Surrogate-model predictions

Q: What does surrogate r2SCAN+rVV10 give for Ta(110) on SrSnO3(001) (orthorhombic perovskite structure) (remark: this method failed a lab check: a work of adhesion's change between two substrates)?
A: The interface separation energy is 4.07 J m-2.